Crystal & Space group & Theory & Average electron effective mass [m0] \\
\hline
triclinic As2 Ge1 P2 Se14 Si1 & P1 & ML-r2SCAN+rVV10 & 1.09 \\
orthorhombic Ca2 O4 Sn1 & Pbam & ML-r2SCAN & 0.41 \\
monoclinic Be2 N3 Ta1 & Cc & ML-r2SCAN & 0.62 \\
cubic In1 Li1 S1 Se1 & F$\bar{4}$3m & ML-r2SCAN+rVV10 & 0.32 \\
monoclinic Ag1 C1 F1 O2 & P2$_{1}$/m & ML-r2SCAN & 0.70 \\
V2Zn4Ni3Mo5O25 & P-1 & ML-r2SCAN, without spin-orbit coupling, over all directions & 14.7 \\
monoclinic Cs2 Li1 O9 & P2$_{1}$ & ML-r2SCAN & 12.4 \\
orthorhombic Ca4 N1 Sb1 Te1 & Cmcm & ML-r2SCAN+rVV10 & 0.34 \\
orthorhombic Ag2 Na2 Se4 Zr1 & C222 & ML-r2SCAN+rVV10 & 0.46 \\
cubic F7 In1 Li4 & F$\bar{4}$3m & ML-r2SCAN & 0.77 \\
orthorhombic F3 O1 V1 & Cmcm & ML-r2SCAN+U+rVV10 & 3.0 \\
orthorhombic Ba1 Dy2 Te4 & Pnma & ML-r2SCAN+rVV10 & 0.41 \\